Q: What does ML-r2SCAN meta-GGA give for CsAuTe [R-3] (remark: without LO-TO splitting)?
A: The maximum zone-center phonon frequency (no LO-TO splitting) is 175 cm^-1.

Task: estimate the ML-HSE06 hybrid DFT result for Li₂TaNbO₆ [R3] (remark: without LO-TO splitting).
Answer: maximum zone-center phonon frequency (no LO-TO splitting) 917 cm^-1

Task: estimate the ML-r²SCAN+rVV10 result for WMoTe₃Se [P-6m2] (remark: without LO-TO splitting).
Answer: maximum zone-center phonon frequency (no LO-TO splitting) 303 cm^-1

Q: What does ML-r²SCAN+U give for CuMn(CO₃)₂ [P2/c] (remark: without LO-TO splitting)?
A: The maximum zone-center phonon frequency (no LO-TO splitting) is 1496 cm^-1.